According to ML-r2SCAN, AgVTm4Cs2S10 (space group C2/m) has an electron band mass of 3.4 m0.
According to ML-r2SCAN, Sr2Sn3O8 (space group P63mc) has an electron band mass of 0.36 m0.
According to ML-r2SCAN, over all directions, Ge2C2IBr (space group Pn-3) has an electron band mass of 0.52 m0.
At the ML-r2SCAN level, Zn2CsKP2 (space group P-3m1) shows an electron band mass of 0.43 m0.